- trigonal Tl$_{2}$Li$_{2}$TiTe$_{4}$ (P$\bar{3}$m1, no. 164): ML-G0W0 with spin-orbit coupling predicted E$_{gap}$ 0.48 eV